Estimates for ideal, clean interfaces

a ZrC(100)/Mo3Al2C(110) stack was studied in surrogate r2SCAN+rVV10, where its work per unit area to separate the interface into two free surfaces equals 3.13 J m⁻².
Within surrogate r2SCAN+rVV10, a Fe(110)/Sc2Si2O7(010) stack (remark: this method failed a lab check: work of separation) is found to have a work per unit area to separate the interface into two free surfaces of 1.06 J m⁻².
Within surrogate r2SCAN+rVV10, Ir(111) on Zr-ended SrZrO3(010) (orthorhombic perovskite structure) (remark: this method failed a lab check: a work of adhesion's change between two substrates) is found to have a reversible work per unit area to separate the interface into two free surfaces of 1.59 J m⁻².
Pm-3m BaMoO3(100) on Cmcm Nb2B3(010) was studied in surrogate r2SCAN+rVV10, where its work per unit area to separate the interface into two free surfaces equals 3.26 J m⁻².
Fm-3m Au(111) on F-43m BeSe(100) was studied in surrogate r2SCAN+rVV10 (remark: this method failed a lab check: work of separation), where its work per unit area to separate the interface into two free surfaces equals 1.08 J m⁻².
Pnma PbCl2(100) on Pnma GeS(100) was studied in surrogate r2SCAN+rVV10, where its work per unit area to separate the interface into two free surfaces equals 0.22 J m⁻².
a hexagonal Si3N4(10-10)/GdTaO4(010) stack was studied in surrogate r2SCAN+rVV10, where its work per unit area to separate the interface into two free surfaces equals 1.56 J m⁻².
Within surrogate r2SCAN+rVV10, the LaB6(111) (calcium hexaboride structure)–Na(110) interface (remark: this method has passed no lab check, and failed one on pairs that react) is found to have a reversible work per unit area to separate the interface into two free surfaces of 0.91 J m⁻².
Within surrogate r2SCAN+rVV10, the AlN(11−20) (wurtzite structure)–Na(110) interface (remark: this method failed its lab check) is found to have a reversible work per unit area to separate the interface into two free surfaces of 0.82 J m⁻².
Within surrogate r2SCAN+rVV10, an YB2(10-10)/Co2FeSi(111) stack is found to have a work per unit area to separate the interface into two free surfaces of 6.28 J m⁻².
Within surrogate r2SCAN+rVV10, a LaMg(110)/PrOI(001) stack (remark: this method failed a lab check: work of separation) is found to have a work per unit area to separate the interface into two free surfaces of 0.38 J m⁻².
a HfSi(210)/TiW(100) [bcc (100)] stack was studied in surrogate r2SCAN+rVV10, where its work per unit area to separate the interface into two free surfaces equals 3.28 J m⁻².
C2/m Ni3Sn4(001) on R-3m LiCoO2(10-14) was studied in surrogate r2SCAN+rVV10 (remark: this method failed a lab check: work of separation), where its work per unit area to separate the interface into two free surfaces equals 1.41 J m⁻².
Within surrogate r2SCAN+rVV10, a Cu(110)/CoGe(100) stack is found to have a work per unit area to separate the interface into two free surfaces of 3.63 J m⁻².
Within surrogate r2SCAN+rVV10, Mg(0001) on Li2CO3(001) (zabuyelite structure) (remark: this method failed a lab check: a work of adhesion's change between two substrates) is found to have a reversible work per unit area to separate the interface into two free surfaces of 0.3 J m⁻².
P-31c Ti6O(10-10) on P63/mmc TiSe(10-10) was studied in surrogate r2SCAN+rVV10, where its work per unit area to separate the interface into two free surfaces equals 2.69 J m⁻².
Within surrogate r2SCAN+rVV10, I4/mmm NbPd3(101) on Pmmn RuB2(100) is found to have a work per unit area to separate the interface into two free surfaces of 4.66 J m⁻².
Within surrogate r2SCAN+rVV10, P3121 GeO2(10-11) on Pnma GeSe(100) is found to have a work per unit area to separate the interface into two free surfaces of 1 J m⁻².
a WS2(0001)/RbLuSe2(11-20) stack was studied in surrogate r2SCAN+rVV10, where its work per unit area to separate the interface into two free surfaces equals 0.29 J m⁻².
Within surrogate r2SCAN+rVV10, a LuIr2(100)/Si3Ge(112) [diamond structure (110)] stack (remark: this method failed a lab check: work of separation) is found to have a work per unit area to separate the interface into two free surfaces of 3.59 J m⁻².
a Pd5B2(201)/Ru(0001) stack was studied in surrogate r2SCAN+rVV10, where its work per unit area to separate the interface into two free surfaces equals 3.82 J m⁻².
a HgIn(10-14)/RbHoO2(10-14) stack was studied in surrogate r2SCAN+rVV10 (remark: this method failed a lab check: work of separation), where its work per unit area to separate the interface into two free surfaces equals 0.67 J m⁻².
a ZnAl2Te4(100)/Gd3BiO3(100) stack was studied in surrogate r2SCAN+rVV10, where its work per unit area to separate the interface into two free surfaces equals 0.46 J m⁻².
Within surrogate r2SCAN+rVV10, C2/m In2Ge2O7(110) on Fm-3m BaO(100) is found to have a work per unit area to separate the interface into two free surfaces of 0.95 J m⁻².